Estimates, from a fitted model

Columns: ML-estimated lattice component of the thermal conductivity [W/(m K)]; ML-estimated formation enthalpy [eV/at.]; ML-estimated total thermal conductivity [W/(m K)]; ML-estimated atomic volume Ω [Å³ per atom]
Ca0.376Sr0.564Fe4Sb12.08 | 1.54, -0.19, 1.69, 22.7
SrGe2P2 [P42mc] | 4.28, -0.58, 3.33, 23.0
TmB2Rh3 | 12.5, -0.74, 23.0, 12.81
Sb2TePt | 2.41, -0.40, 2.34, 25.5
SmKP2 | 2.50, -1.05, 2.13, 26.8
ZnIrLa | 2.59, -0.62, 10.1, 20.7
NaInP | 2.00, -0.46, 2.53, 23.5
Pr0.9Fe4Sb11.76Si0.24 | 1.25, -0.22, 1.55, 22.2
cobalt dinitride | 62, 0.24, 40.2, 8.20
In3GaSb4 | 6.1, -0.15, 6.2, 32.6
Ca2Rb5As3 | 0.72, -0.72, 0.93, 38.1
Ga6BeEu3As8 | 3.08, -0.75, 2.59, 23.0